Estimates for ideal, clean interfaces

TaO2(100)/PtCoO2(0001) / surrogate r²SCAN+rVV10 / W_sep: 3.92 J m⁻²
YPt2(110)/K2S3(010) / surrogate r²SCAN+rVV10 (remark: this method failed a lab check: work of separation) / W_sep: 1.73 J m⁻²
Fddd TiSi2(010) on P6/mmm MgB2(10-11) / surrogate r²SCAN+rVV10 / W_sep: 2.52 J m⁻²
LaPt2(110)/BiI3(01-12) / surrogate r²SCAN+rVV10 (remark: this method failed a lab check: work of separation) / W_sep: 1.83 J m⁻²
β-Co(110)/TiB2(10-11) / surrogate r²SCAN+rVV10 / W_sep: 3.98 J m⁻²
I4/mcm Hf2Ge(101) on I-42d CdSiAs2(110) / surrogate r²SCAN+rVV10 (remark: this method failed a lab check: work of separation) / W_sep: 1.79 J m⁻²
ScSe(100)/VTc(110) / surrogate r²SCAN+rVV10 / W_sep: 2.22 J m⁻²
YH2(110)/Bi2Se3(0001) / surrogate r²SCAN+rVV10 (remark: this method failed a lab check: work of separation) / W_sep: 1.12 J m⁻²